Neural-network predictions for known or invented materials:

[ML-r2SCAN+rVV10 with HSE06 band edges] YOF (0001)/trigonal La2O3 (01-11) heterojunction: VBO (YOF relative to La2O3) = -0.85 eV
[ML-r2SCAN+rVV10 with HSE06 band edges] trigonal Pr2O3 (01-11)/SnO2 (110) heterojunction (remark: 4f levels left out): VBO (Pr2O3 relative to SnO2) = 1.15 eV